The following values are all machine-learning estimates of the named functional's results, rather than calculations or measurements. Some random noise has been added.

According to ML-estimated DFT (r2SCAN), the interfacial dopant segregation energy for one Pd atom in an interstitial position at an interface site in the ScZn₁₂/Si (111) stack (remark: an idealized interface) equals -2.0 eV.
For the interfacial segregation energy (energy at the preferred interface site, taking the semiconductor interior as zero) for a substitutional C atom at the interface that Si (111) forms with Al (remark: an idealized interface), the ML-estimated DFT (r2SCAN) value is -0.6 eV.
The entry for the Pt_i defect where amorphous CaO meets Si (100) (remark: an idealized interface; a learned potential made the glass) records the ML-estimated DFT (r2SCAN) minimum segregation energy (interface minus semiconductor interior, at the most favourable site) as about -1.0 eV.
In ML-estimated DFT (r2SCAN), the dopant segregation energy (best interface site relative to the semiconductor interior, negative if the interface is preferred) associated with Zr at an interstitial site at the interface that Si (110) forms with YPt₂ (relaxed from COD 2310882) (remark: an idealized interface) is about -2.1 eV.
Applied to P on the Si sublattice at the plane of contact between Nb and Si (110) (remark: an idealized interface), ML-estimated DFT (r2SCAN) gives the best-site segregation energy as -1.54 eV.
The ML-estimated DFT (r2SCAN) prediction for the bulk-to-interface transfer energy (dopant energy at the best interface site minus that in the semiconductor) of one Na atom in an interstitial position at the buried interface of TiSi₂-covered Ge (111) (remark: an idealized interface) is -1.3 eV.
